{"formula": "PtTiLa₂", "sg": "#123", "xc": "ML-r²SCAN", "states at the Fermi level [per eV per atom]": 0.91}
{"formula": "PdNi₅SbTe₂", "sg": "#107", "xc": "ML-r²SCAN", "elastic constant (C66) [GPa]": 36.4}
{"formula": "C₁₆H₁₆CdO₁₀S", "sg": "#5", "xc": "ML-r2SCAN+rVV10", "mean sound speed [km/s]": 2.13}
{"formula": "Ba₆P₃BrF₂", "sg": "#81", "xc": "ML-r2SCAN+rVV10 shifted to the HSE06 gap", "refractive index at long wavelengths": 2.42}